These calculated values have been blurred a little, so none is exact.

Approximate r²SCAN+rVV10 with HSE06 band edges predicts the valence band lineup (Mo₀.₂₅W₀.₇₅Te₂ measured from TiNBr) for TiNBr on Mo0.25W0.75Te2 (remark: unreliable, as it has next to no gap; this method failed a lab check: barrier for holes) to be 1.3 eV.
Method: approximate r²SCAN+rVV10 with HSE06 band edges; property: valence band lineup (CdPSe₃ measured from PtTeS); structure: PtTeS on CdPSe3 (remark: this method failed a lab check: barrier for holes); value: about 0.1 eV.
For PtTe2 on MoSeTe (remark: this method failed a lab check: barrier for holes), the valence band lineup (MoSeTe measured from PtTe₂) at the approximate r²SCAN+rVV10 with HSE06 band edges level of theory is about -0.43 eV.
Density functional theory with approximate r²SCAN+rVV10 with HSE06 band edges puts the valence band lineup (MoSi₂N₄ measured from MgCl₂) for magnesium chloride/MoSi₂N₄ bilayer (remark: this method failed a lab check: barrier for holes) at about 3.40 eV.
For the valence band lineup (PdSe₂ measured from BN) for boron nitride/palladium diselenide bilayer (remark: this method failed a lab check: barrier for holes), the approximate r²SCAN+rVV10 with HSE06 band edges value is about 0.9 eV.
Entry for MoSTe/zirconium diselenide bilayer (remark: unreliable, as it has next to no gap; this method failed a lab check: barrier for holes): approximate r²SCAN+rVV10 with HSE06 band edges valence band lineup (ZrSe₂ measured from MoSTe) = -0.79 eV.
What does approximate r²SCAN+rVV10 with HSE06 band edges give for the valence band lineup (MoTeS measured from GeH) of germanium monohydride/MoTeS bilayer (remark: unreliable, as it has next to no gap; this method failed a lab check: barrier for holes)? -1.15 eV.
For hafnium nitride bromide/phosphorene bilayer (remark: this method failed a lab check: barrier for holes), the valence band lineup (phosphorene measured from HfNBr) at the approximate r²SCAN+rVV10 with HSE06 band edges level of theory is about 1.22 eV.
Entry for tungsten ditelluride/hafnium diselenide bilayer (remark: unreliable, as it has next to no gap; this method failed a lab check: barrier for holes): approximate r²SCAN+rVV10 with HSE06 band edges valence band lineup (HfSe₂ measured from WTe₂) = -0.42 eV.
Approximate r²SCAN+rVV10 with HSE06 band edges valence band lineup (LaOI measured from CdBr₂) for cadmium bromide/lanthanum oxyiodide bilayer (remark: this method failed a lab check: barrier for holes): about 1.21 eV.
The predicted valence band lineup (WSi₂N₄ measured from MoSSe) for MoSSe/WSi₂N₄ bilayer (remark: this method failed a lab check: barrier for holes), using approximate r²SCAN+rVV10 with HSE06 band edges, is 0.0 eV.
Approximate r²SCAN+rVV10 with HSE06 band edges | platinum diselenide/molybdenum ditelluride bilayer (remark: this method failed a lab check: barrier for holes) | valence band lineup (MoTe₂ measured from PtSe₂) | about 0.2 eV
Here the valence band lineup (MoTe₂ measured from SnS₂) for SnS2 on MoTe2 (remark: unreliable, as it has next to no gap; this method failed a lab check: barrier for holes) is given by approximate r²SCAN+rVV10 with HSE06 band edges as about 2.17 eV.
The approximate r²SCAN+rVV10 with HSE06 band edges result for the valence band lineup (MoSSe measured from Mo₀.₇₅W₀.₂₅Se₂) of MoₓW₁₋ₓSe₂ (x = 0.75)/MoSSe bilayer (remark: this method failed a lab check: barrier for holes) is about -0.38 eV.
